Surrogate-model predictions

Within estimated r2SCAN+rVV10, cubic Mo3Si(111) with a cubic Fe(111) overlayer is found to have a work of separation (WoS) of 5.35 J m⁻².
tetragonal ZrO2(001) with a cubic TaN(100) overlayer was studied in estimated r2SCAN+rVV10 (remark: this method failed a lab check: work of separation), where its work of separation (WoS) equals 2.22 J m⁻².
R-3m SrCN2(01-12) on Pm-3m RbHgF3(110) was studied in estimated r2SCAN+rVV10, where its work of separation (WoS) equals 0.93 J m⁻².
cubic LuPd(111) with a trigonal ZrTe2(0001) overlayer was studied in estimated r2SCAN+rVV10, where its work of separation (WoS) equals 1.4 J m⁻².
Fm-3m LiH(100) on P-4m2 Si3Ge(210) [diamond structure (310)] was studied in estimated r2SCAN+rVV10, where its work of separation (WoS) equals 0.84 J m⁻².
Within estimated r2SCAN+rVV10, hexagonal C(0001) with a cubic YPd3(111) overlayer is found to have a work of separation (WoS) of 0.65 J m⁻².
P42/mnm MnO2(100) on Pnma GaO2H(100) was studied in estimated r2SCAN+rVV10, where its work of separation (WoS) equals 1.92 J m⁻².
Within estimated r2SCAN+rVV10, cubic PmPo(100) with a TaN(11-20) (P-62m) overlayer is found to have a work of separation (WoS) of 1.82 J m⁻².